Formula, Method, γ_int [J m-2]
RhAs contact on BAs(110), ML-r2SCAN meta-GGA, 1.2